the Sr2FeO3Br homobilayer was studied in ML-r2SCAN+rVV10 (remark: this method failed a lab check), where its work of separation W_sep equals 0.32 J m-2. Within ML-r2SCAN+rVV10, C26H29HgNO3 [P1, no. 1] is found to have a compression modulus of 11 GPa. the AlSb–AlGaSb (Al content 37.5%) heterointerface on a (001) GaSb substrate was studied in ML-HSE06 with spin–orbit coupling (remark: this method failed a lab check), where its valence band offset ΔEv (positive if lower in Al0.375Ga0.625Sb) equals -0.3 eV. The (011) facet of ZrVRe [Cmcm, no. 63] was studied in ML-r2SCAN, where its vacuum work function equals 3.6 eV. Within ML-r2SCAN+rVV10 with HSE06 band edges, P42/mnm TaO2(110) on Fm-3m LiF(100) (remark: this method failed a lab check) is found to have an n-type Schottky barrier height of 4.8 eV. the AlAsSb (Sb content 12.5%)–InGaP (In content 37.5%) heterointerface on a (001) GaAs substrate was studied in ML-HSE06 with spin–orbit coupling (remark: this method failed a lab check), where its conduction band offset ΔEc (positive if lower in AlAs0.875Sb0.125) equals 0.2 eV. non-crystalline germanium-antimony (23 at.% Ge and 77 at.% Sb) was studied in ML-r2SCAN (remark: a learned potential made the glass), where its static dielectric constant equals 33. Within ML-r2SCAN+rVV10, 2L-As2S3 (SG 2) (remark: this method failed a lab check) is found to have a work of separation W_sep of 0.26 J m-2.